Formula & Space group & System & Functional & Remark & Result \\
\hline
Fm-3m TiN(100) on R-3 MgTiO3(10-14), fit 2 & - & - & ML-r2SCAN+rVV10 & this method failed a lab check & separation work 1.11 J/m2 \\
ScIn(AsO₄)₂ & I4̄m2 & - & ML-r2SCANh & - & static εr 11.4 \\
Ca₂VO₂F₅ & P1̄ & - & ML-r2SCAN & - & K0 63 GPa \\
K0.5Na0.5NbO3/KTa0.5Nb0.5O3 on PrScO3(001) & - & - & an ML model of a dielectric-dependent hybrid with spin–orbit coupling & this method failed a lab check & ΔEc (KTa₀.₅Nb₀.₅O₃ relative to K₀.₅Na₀.₅NbO₃) 0.19 eV \\
IrCu₃(001) & P4̄m2 & - & ML-r2SCAN & - & surface formation energy 1.90 J/m2 \\
TiN (100) [Fm3̄m]/Al (111) [Fm3̄m] interface, fit 2 & - & - & ML-r2SCAN+rVV10 & this method failed a lab check & separation work 1.31 J/m2 \\
CaMgAsCl & R3̄m & - & ML-HSE06 & - & estimated VBM–CBM gap 2.61 eV \\
Ba₄NbFe₂SbO₁₂(011) & P1̄ & from the bulk band edges & ML-HSE06 & - & valence band maximum below the vacuum level 5.29 eV \\
TiAl(101) on SnO2(100) (rutile structure) & - & - & ML-r2SCAN+rVV10 with HSE06 band edges & - & n-type Schottky barrier -0.57 eV \\
Ca₂ScCu₂Si₂Se & R3̄m & - & ML-PBEsol & - & room-temperature resistivity 24.7 micro-ohm cm \\
Sb₂Ge₃O₉ & P6₃/m & silver on the antimony site & ML-HSE06 & further charges may be stable & (0/-) charge transition level above the VBM 1.14 eV \\
Dy2Mn3Al9Si4 & P2/m & (001) surface & an ML model of the study of adsorption in HSE06+D4 (starting from r2SCAN's structures) & - & HSE06-D4 Ead of S -2.26 eV \\
Na₅SnP₃ & P2₁/c & carriers: electrons & ML-HSE06 with spin-orbit coupling where it matters, over all directions & - & CBM effective mass 0.43 m_0 \\
Lu₁₆PdTi₁₅O₅₆ & Cm & - & ML-HSE06 & - & estimated VBM–CBM gap 3.54 eV \\
PbHf₀.₂₅Ti₀.₇₅O₃/Ba₀.₅Pb₀.₅SnO₃, (001) orientation, at the in-plane lattice constant of KTa₀.₇₅Sb₀.₂₅O₃ & - & - & an ML model of a dielectric-dependent hybrid with spin–orbit coupling & this method failed a lab check & ΔEv (PbHf₀.₂₅Ti₀.₇₅O₃ relative to Ba₀.₅Pb₀.₅SnO₃) 0.85 eV \\
tavorite-type NaFe(SO₄)F & - & at 300 K & ML-r2SCAN+U & - & lattice contribution to thermal conductivity in the isotopically pure limit 1.38 W m-1 K-1 \\